To the reader: each result here is what a machine-learned model estimates the named functional would give, not a calculation or measurement. Some random noise has been added.

For reference, the ML-estimated HSE06 binding energy E_b (isolated defects minus complex) for neutral defects for a vacancy of O next to interstitial Ta in rhombohedral LaAlO3 (R-3c) is about 2.3 eV.
In ML-estimated r2SCAN, the interfacial segregation energy associated with As occupying one Si site at the junction of a-Y0.8Ta0.2O1.7 and SiGe3 (001) (remark: an idealized interface; a learned potential made the glass) is about -0.8 eV.
In ML-estimated r2SCAN, the film-substrate work of separation (including relaxation, with the impurity remaining on the surface where it is more stable) associated with Ag (001) bonded to Ta-terminated ε-TaN-structured TaN (0001) with 2.6e14 atoms/cm² of N in between (remark: not checked against measurements) is 2.31 J m⁻².
Method: ML-estimated HSE06; property: binding energy (positive if they attract) (between neutral defects); structure: a Fe substitutional neighboring a F interstitial in Si; value: about 1.1 eV.
For the P_Si substitutional defect at the a-AlO1.29N0.14/Si (001) interface (remark: an idealized interface; a learned potential made the glass), the interfacial segregation energy (energy at the preferred interface site, taking the semiconductor interior as zero) at the ML-estimated r2SCAN level of theory is -0.6 eV.
What does ML-estimated r2SCAN give for the interface segregation energy (lowest-energy interface site minus semiconductor bulk site) of As on the Si sublattice at the junction of Pt and SiGe (001) (remark: an idealized interface)? -1.2 eV.
ML-estimated r2SCAN | a film of Ag (111) on α-cristobalite-structured SiO2 (101) with N at an areal density of 13.5 nm^-2 at the interface (remark: not checked against measurements) | relaxed work of separation (impurity left on the energetically preferred surface) | 0.2 J m⁻²
What does ML-estimated r2SCAN give for the segregation energy (minimum dopant energy over interface sites minus its energy within the semiconductor) of a single Zn interstitial at the buried interface of Li-covered Si (001) (remark: an idealized interface)? -2.3 eV.
Within the ML-estimated r2SCAN approximation, the segregation energy (dopant energy at the best interface site minus that inside the semiconductor) for an interstitial Al atom where a-HfO2 meets Si3Ge (001) (remark: an idealized interface; a learned potential made the glass) takes the value -4.0 eV.
With ML-estimated r2SCAN+rVV10, the interfacial work of separation for a layer of TiN (001) on a substrate of V2C (110) with 6.4 S atoms per square nanometre sandwiched between them (remark: this method has passed no lab check, and failed one on pairs that react) is 1.1 J m⁻².
